Rough figures, taken from calculations and perturbed at random

With approximate HSE, we obtain for S incorporated on the O sublattice in bixbyite indium oxide an E_CBM - E(0/2+) of 1 eV.

Calculations on an O–O defect pair (O_S–O_S) in 2H-molybdenum disulfide (P6₃/mmc, no. 194) with approximate HSE yield an Eb for neutral defects (isolated defects minus complex) of 0.43 eV.

Calculations on a La–Al defect pair (La_Hf–Al_Zr) in HfZrO₄ (HZO) (Pc, no. 7) (ordered mixed crystal) with approximate HSE (remark: the host may rearrange around Al_Zr–La_Hf(0)) yield an Eb for neutral defects (isolated defects minus complex) of 1.17 eV.

With approximate HSE, we obtain for a Li–F defect pair (Li_Ga–F_N) in GaN (gallium nitride) an Eb for neutral defects (isolated defects minus complex) of 6.27 eV.

Calculations on a Ti–P defect pair (Ti_Si–P_Si) in beta-silicon nitride with approximate HSE yield an Eb for (P_Si-Ti_Si)⁰ formed from P_Si⁺ + Ti_Si⁻ (isolated defects minus complex) of 0.87 eV.

With approximate HSE, we obtain for a H–P defect pair (Hᵢ–P_Si) in Si (silicon) an E(0/2+) - E_VBM of 0.32 eV.

Calculations on Hf migration by the interstitial mechanism in YOF (R-3m) (rhombohedral, charge +2, unpaired electrons: 2) with approximate r²SCAN (remark: If the spin changes on the way, to 0 unpaired electrons, the barrier in r2SCAN could be as low as 3.91 eV) yield a ΔEm for migration in the (0 0 1) plane of 3.86 eV.

Calculations on a N–Al defect pair (N_O–Al_Ge) in alpha-quartz germanium dioxide with approximate HSE (remark: Al_Ge–N_O(+2) has rearranged away from the named sites; the host may rearrange around Al_Ge–N_O(+2); the host may rearrange around N_O(+2)) yield an Eb for (Al_Ge-N_O)²⁺ formed from Al_Ge⁰ + N_O²⁺ (isolated defects minus complex) of 2.33 eV.

Calculations on In on Hf's site next to La on Hf's site in monoclinic HfO2 (P21/c) with approximate HSE (remark: the host may rearrange around In_Hf–La_Hf(+1); a lower state of In_Hf–La_Hf(+1) may be missing; the host may rearrange around In_Hf–La_Hf(0)) yield an E(0/+) - E_VBM of 0.01 eV.

With approximate HSE, we obtain for a Ti–Sc defect pair (Ti_Zr–Sc_Zr) in monoclinic zirconia (P2₁/c, no. 14) an acceptor ionization energy (−/0) of 0.32 eV.

Calculations on a Zr–F defect pair (Zr_Si–F_O) in α-quartz silica with approximate HSE yield an E(−/+) - E_VBM of 5.44 eV.

With approximate HSE, we obtain for a Sn–N defect pair (Sn_Ga–N_O) in InGaZnO₄ (IGZO) (P2/m, no. 10) (ordered mixed crystal) an Eb for (N_O-Sn_Ga)⁰ formed from N_O⁻ + Sn_Ga⁺ (isolated defects minus complex) of 1.02 eV.

With approximate r²SCAN, we obtain for Ta migration by the interstitial mechanism in BN (P63/mmc) (hexagonal, charge +2, unpaired electrons: 3) a ΔEm for migration in the (0 0 1) plane of 1.64 eV.

Calculations on a Cu–C defect pair (Cuᵢ–C_O) in alpha-alumina with approximate HSE (remark: the host may rearrange around C_O–Cu_i(-3); the host may rearrange around Cu_i(-1); a level of C_O–Cu_i may be missing) yield an Eb for Fermi energy at the conduction band edge (isolated defects minus complex) of 1.06 eV.

Calculations on O on N's site next to interstitial H in wurtzite AlN (P63mc) with approximate HSE yield an Eb for (O_N-Hᵢ)²⁺ formed from O_N⁺ + Hᵢ⁺ (isolated defects minus complex) of -0.67 eV.

Calculations on interstitial Pt (Ptᵢ) diffusion in hexagonal lanthanum oxide (P-3m1, no. 164) (q=+2) with approximate HSE yield a ΔEm for migration in the (0 0 1) plane of 1.78 eV.

Calculations on vanadium migration by the interstitial mechanism in SnO (P4/nmm) (tetragonal, charge +2, unpaired electrons: 3) with approximate r²SCAN yield a ΔEm for migration in the (0 0 1) plane of 1.18 eV.

With approximate HSE, we obtain for a vacancy–Cl defect pair (V_W–Cl_S) in 2H-tungsten disulfide (remark: Cl_S–v_W(-3) may not be converged; at or just beyond a band edge in HSE06) an E(3−/2−) - E_VBM of 1.74 eV.

With approximate HSE, we obtain for an Y–Mg defect pair (Y_Ti–Mg_Ti) in anatase (titanium dioxide) (remark: the host may rearrange around Mg_Ti–Y_Ti(+1); a lower state of Mg_Ti–Y_Ti(+1) may be missing; the host may rearrange around Mg_Ti–Y_Ti(0)) a donor ionization energy (0/+) of 2.69 eV.

With approximate HSE, we obtain for a Li–Li defect pair (Li_Ga–Li_Ga) in beta-gallium oxide (C2/m, no. 12) (remark: Li_Ga–Li_Ga(-4) may not be converged) an Eb for (Li_Ga-Li_Ga)⁴⁻ formed from Li_Ga²⁻ + Li_Ga²⁻ (isolated defects minus complex) of -1.97 eV.

With approximate HSE, we obtain for a La–La defect pair (La_Zr–La_Zr) in zircon (ZrSiO₄) an E_CBM - E(−/0) of 6.04 eV.

With approximate HSE, we obtain for a Sc–Mg defect pair (Sc_Si–Mg_Si) in 4H-silicon carbide an Eb for (Mg_Si-Sc_Si)⁰ formed from Mg_Si⁰ + Sc_Si⁰ (isolated defects minus complex) of -0.19 eV.

With approximate r²SCAN, we obtain for vacancy-mediated Nb diffusion on the Au sublattice in Au (gold) a migration barrier in all three dimensions of 1.13 eV.

With approximate r²SCAN, we obtain for He migration by the interstitial mechanism in Y3Al5O12 (Ia-3d) (garnet, charge 0) a migration barrier height along [1 -1 1] of 1.28 eV.